Estimated by a model fitted to DFT

- film of rhombohedral KBrO3(11-20) on cubic Cs2SnCl6(111): ML-estimated r2SCAN+rVV10 work of interfacial separation 0.2 J/m2
- SiO2(100) (rutile type) with a Re(0001) overlayer: ML-estimated r2SCAN+rVV10 (remark: this method failed a lab check: a work of adhesion's change between two substrates) work of separation (WoS) 0.5 J/m2